Learned estimates of DFT results for possibly hypothetical materials (not calculations).

ML-r²SCAN+rVV10 with HSE06 band edges run on Pm-3m TiIr3(100) on Pnma YScO3(100) (remark: this method failed a lab check) finished: electron barrier = 2.53 eV
ML-r²SCAN+rVV10 with HSE06 band edges run on ScAs (100) [Fm-3m]/BeS (110) [F-43m] (remark: this method failed a lab check) finished: electron barrier = 1.46 eV
ML-r²SCAN+rVV10 with HSE06 band edges run on Fm-3m Al(110) on P21/c La2Si2O7(011), fit 3 (remark: this method failed a lab check) finished: electron barrier = 2.88 eV
ML-r²SCAN+rVV10 with HSE06 band edges run on WC (11-20) [P-6m2]/GaP (111)B [F-43m] (remark: this method failed a lab check) finished: electron barrier = 1.31 eV